Crystal; Symmetry; Theory; Spin polarization P of the electric current [%]
Pt4Cu3; R-3m; ML-r²SCAN+rVV10; 5
antiperovskite Fe3CuN; -; ML-r2SCAN; 3
Fe8BeB15; P1; ML-r2SCAN; -16
Nb5Ni2Rh16W4Au2; P2/m; ML-r2SCAN; 1
NbV5Sn2; P-4m2; ML-r2SCAN; -7
Co4Rh3; I4/mmm; ML-r2SCAN; 22
Y2CoSi2; C2/m; ML-r2SCAN; 31
Zr2Sc2Cr4HgSe10; R3m; ML-r2SCAN; 31
MgCr4S8; F-43m; ML-r2SCAN; 99
Hf3FeNi2; P4/mmm; ML-r2SCAN; 22
SrLa9Cr4Si3; P-42m; ML-r2SCAN; -6
Co2Ga; P63/mmc; ML-r2SCAN; 75